CaSiN2 (100) surface in Pna21, No. 33 / ML-r2SCAN meta-GGA / ionization energy: 3.55 eV
Co2Y2Se5 (100) surface in C2/c, No. 15 / ML-r²SCAN+rVV10 / ionization energy: 5.46 eV
BiMg2O4 (12-32) surface in R-3, No. 148 / ML-r²SCAN+rVV10 / ionization energy: 5.19 eV
InLiS2 (10-11) surface in R-3m, No. 166 / ML-r²SCAN+rVV10 / ionization energy: 5.76 eV
Y12Bi3PaO28 in C2/m, (30-1) surface / ML-r2SCAN meta-GGA / ionization energy: 6.09 eV
InMgPSe (11-2) surface in Cc, No. 9 / ML-r²SCAN+rVV10 / ionization energy: 5.76 eV
Sn3Ga2Mg3Ca10Te19 (101) surface in P-1, No. 2 / ML-r²SCAN+rVV10 / ionization energy: 4.58 eV
Ca3PCl3 in I4132, (100) surface / ML-r2SCAN meta-GGA / ionization energy: 4.39 eV
Cs2GeTe3O12 in R-3m, (01-18) surface / ML-r2SCAN meta-GGA / ionization energy: 5.98 eV
AlSiS3 (10-1) surface in P-1, No. 2 / ML-r2SCAN meta-GGA / ionization energy: 6.31 eV
MoY2O7 (013) surface in Immm, No. 71 / ML-r²SCAN+U+rVV10 / ionization energy: 6.62 eV
Ra2LuSbO6 in Fm-3m, (111) surface / ML-r2SCAN meta-GGA / ionization energy: 3.20 eV
SrTe in Pnma, (100) surface / ML-r²SCAN+rVV10 / ionization energy: 4.80 eV
MoSiO5 (001) surface in P4/n, No. 85 / ML-r²SCAN+U+rVV10 / ionization energy: 8.68 eV
Cu3Al9CaBrO17 (001) surface in P1, No. 1 / ML-r2SCAN meta-GGA / ionization energy: 5.56 eV
InKTe2 (0001) surface in P63/mmc, No. 194 / ML-r²SCAN+rVV10 / ionization energy: 2.19 eV